crystal	space group	case	theory	remark	result
Ca8ZrTiO12	P-1, no. 2	-	ML-r2SCAN	-	single-crystal elastic constant C11 217 GPa
Ba2Zn2Sb2O	P6_3/mmc, no. 194	temp. 300 K	ML-r2SCAN	-	isochoric heat capacity per unit volume 1.48 MJ/(m³ K)
TeOF2	P21/c	-	ML-r²SCAN+rVV10	-	ρ_calc 4.92 g/cm3
Ni5SiS2	I4/mmm, no. 139	-	ML-r²SCAN+rVV10	-	reflectivity at 550 nm 61.1 %
K3Rb5H8	R-3m	-	ML-r²SCAN+rVV10 shifted to the HSE06 gap	-	n(589 nm) 1.67
Sr2Cu4AsP3	P-4m2, no. 115	-	ML-r2SCAN	-	ε″ (interband, 1.5 eV) 4.80
MgCF4	P6_3, no. 173	-	ML-HSE06	-	estimated band gap with SOC 7.81 eV
Zr3Sc15Ga12Co2Ni	P-62m, no. 189	-	ML-r2SCAN	-	bulk modulus of elasticity 89 GPa
YRh3As	I4mm, no. 107	-	ML-r2SCAN	-	reflectivity at 650 nm 59.1 %
BaAg25As9	R3, no. 146	-	ML-r2SCAN	-	spectral position of the reflectivity minimum 537 nm
Sr2PdPt4Si3	P-4m2	-	ML-r2SCAN	-	VLT (10 nm film) 32.9 %
C6H10Br2HgN2S4	P-1, no. 2	-	ML-r²SCAN+rVV10 shifted to the HSE06 gap	-	energy at which direct absorption first reaches 1 per micrometre 4.16 eV
amorphous (SiO2)0.79(HfO2)0.13(MgO)0.08	-	-	ML-r²SCAN+rVV10	a learned potential made the glass	mean number of nearest neighbours around a cation 4.24
La2Si4AgAs3	P-62m	-	ML-r2SCAN	-	spectral position of the reflectivity minimum 513 nm
Ga2Se2S	Cc, no. 9	-	ML-r²SCAN+rVV10	-	specific heat c_v at 298 K 0.349 kJ/(kg K)
SrCu2S4	Aem2, no. 39	-	ML-HSE06	-	ρ_calc 3.74 g/cm3
LaMg6Co14Ge2	P6_3/m, no. 176	-	ML-r2SCAN	-	magnetic moment 0.916 μB/atom
NdW6Te8	Pm, no. 6	-	ML-r²SCAN+rVV10	-	Young's modulus 87 GPa
Sc2Fe3Ba	P63/mmc	-	ML-r2SCAN	-	current spin polarization 36 %
Y8RuZn2	C2/m	-	ML-r2SCAN	-	single-crystal elastic constant C33 81 GPa
MgV3(P2O7)2	P21/c	-	ML-r²SCAN+U	-	estimated lowest direct bandgap 2.58 eV
Ca2Pt3AuAl4	P-4m2, no. 115	-	ML-r2SCAN	-	minimum Drude plasma frequency over polarization directions 3.69 eV
Sr5Al2P6	Pbam, no. 55	-	ML-r²SCAN+rVV10	-	estimated lowest direct bandgap 0.77 eV
Sr2Al2Se5	P-3m1, no. 164	-	ML-r²SCAN shifted to the HSE06 gap	-	n(589 nm) 2.41